# Estimates from a network trained on simulations (not calculations)

ML-r2SCAN+rVV10 with HSE06 band edges run on BaO-terminated BaTiO3(001)–Al3Sc(111) interface finished: electron Schottky barrier = 0.27 eV
ML-r2SCAN+rVV10 with HSE06 band edges run on ZnTiO3(0001)–Cu(001) interface finished: electron Schottky barrier = 1.83 eV
ML-r2SCAN+rVV10 with HSE06 band edges run on Al2SiO5(101)–Sn(100) interface finished: electron Schottky barrier = 2.74 eV
ML-r2SCAN+rVV10 with HSE06 band edges run on tetragonal zirconia-structured HfO2(101)–Co(0001) interface finished: electron Schottky barrier = 2.47 eV
ML-r2SCAN+rVV10 with HSE06 band edges run on Ca-terminated CaTiO3(010)–Cu(001) interface finished: electron Schottky barrier = 0.96 eV
ML-r2SCAN+rVV10 with HSE06 band edges run on BeO(11−20)–Ir(111) interface finished: electron Schottky barrier = 5.76 eV
ML-r2SCAN+rVV10 with HSE06 band edges run on Rh(001) on MgAl2O4(001) (spinel structure) finished: electron Schottky barrier = 3.58 eV
ML-r2SCAN+rVV10 with HSE06 band edges run on β-gallia-structured Al2O3(100)–Pd(001) interface finished: electron Schottky barrier = 3.07 eV
ML-r2SCAN+rVV10 with HSE06 band edges run on Mo(110) on NaF(001) (rock salt structure) finished: electron Schottky barrier = 3.29 eV
ML-r2SCAN+rVV10 with HSE06 band edges run on CuPd(110) on KBr(001) (rock salt structure) finished: electron Schottky barrier = 2.36 eV
ML-r2SCAN+rVV10 with HSE06 band edges run on Y2O3(110)–Ga(010) interface finished: electron Schottky barrier = 2.03 eV
ML-r2SCAN+rVV10 with HSE06 band edges run on BaF2(111)–Pt(111) interface finished: electron Schottky barrier = 4.64 eV
ML-r2SCAN+rVV10 with HSE06 band edges run on PbF2(111)–Co(0001) interface finished: electron Schottky barrier = 2.32 eV
ML-r2SCAN+rVV10 with HSE06 band edges run on Y2O3(110)–Hf(0001) interface finished: electron Schottky barrier = 1.30 eV
ML-r2SCAN+rVV10 with HSE06 band edges run on BeAl2O4(101)–TiN(001) interface finished: electron Schottky barrier = 3.65 eV
ML-r2SCAN+rVV10 with HSE06 band edges run on LaInO3(010)–RuAl(110) interface finished: electron Schottky barrier = 1.58 eV
ML-r2SCAN+rVV10 with HSE06 band edges run on LiNbO3(11−20)–Au(111) interface finished: electron Schottky barrier = 1.26 eV
ML-r2SCAN+rVV10 with HSE06 band edges run on GaN(10−10)–Mo(110) interface finished: electron Schottky barrier = 1.13 eV
ML-r2SCAN+rVV10 with HSE06 band edges run on YF3(010)–Cu(111) interface finished: electron Schottky barrier = 3.97 eV
ML-r2SCAN+rVV10 with HSE06 band edges run on Cr(110) on SrO(001) (rock salt structure) finished: electron Schottky barrier = 1.60 eV
ML-r2SCAN+rVV10 with HSE06 band edges run on Ta3N5(011)–V(110) interface finished: electron Schottky barrier = 0.18 eV
ML-r2SCAN+rVV10 with HSE06 band edges run on LaAlO3(11−20)–Au(111) interface finished: electron Schottky barrier = 2.12 eV
ML-r2SCAN+rVV10 with HSE06 band edges run on LaAlO3(10−10)–Pb(111) interface finished: electron Schottky barrier = 1.59 eV
ML-r2SCAN+rVV10 with HSE06 band edges run on Ir(111) on AlF3(10−10) (rhombohedral trifluoride structure) finished: electron Schottky barrier = 3.09 eV
ML-r2SCAN+rVV10 with HSE06 band edges run on CaO(001)–V(110) interface finished: electron Schottky barrier = 1.26 eV
ML-r2SCAN+rVV10 with HSE06 band edges run on La2SiO5(100)–Cu(111) interface finished: electron Schottky barrier = 2.85 eV
ML-r2SCAN+rVV10 with HSE06 band edges run on SnO2(101)–TiN(001) interface finished: electron Schottky barrier = -0.41 eV
ML-r2SCAN+rVV10 with HSE06 band edges run on rutile-structured GeO2(110)–Zn(0001) interface finished: electron Schottky barrier = 0.22 eV
ML-r2SCAN+rVV10 with HSE06 band edges run on Os(0001) on HfGeO4(112) (scheelite structure) finished: electron Schottky barrier = 2.92 eV
ML-r2SCAN+rVV10 with HSE06 band edges run on Sn-terminated SrSnO3(010)–Ag(001) interface finished: electron Schottky barrier = 0.96 eV
ML-r2SCAN+rVV10 with HSE06 band edges run on CaMoO4(001)–CuPd(110) interface finished: electron Schottky barrier = 0.84 eV
ML-r2SCAN+rVV10 with HSE06 band edges run on KBr(110)–Cr(110) interface finished: electron Schottky barrier = 1.34 eV